{"compound": "Ni8Hf", "space_group": "I4/mmm", "method": "ML-DFT-r2SCAN", "estimated band gap with spin-orbit coupling [eV]": 0.00}